Rough figures, taken from calculations and perturbed at random

At the approximate HSE06 hybrid DFT level, the fluorine–nitrogen complex (F_{O}–N_{i}) in monoclinic HfO2 in P21/c (remark: F_O–N_i can rearrange into a lower defect) shows a (2+/0) CTL above the VBM of 2.38 eV.